{"formula": "ErBi on O-terminated diamond(111)", "xc": "ML-r2SCAN with HSE06 band edges", "remark": "this method failed a lab check; 4f levels left out", "Schottky barrier to the conduction band [eV]": 3.84}